Crystal, Method, Remark, Result
amorphous Si79Y21 oxide, ML-DFT-r2SCAN, a learned potential made the glass, formation energy -3.09 eV/atom
"LaScO₃/La₀.₅Y₀.₅Sc₀.₇₅In₀.₂₅O₃ heterojunction, (001) orientation, at the in-plane lattice constant of LaInO₃", an ML model of a dielectric-dependent hybrid + SOC, this method failed a lab check, electron barrier from the first layer into the second 0.15 eV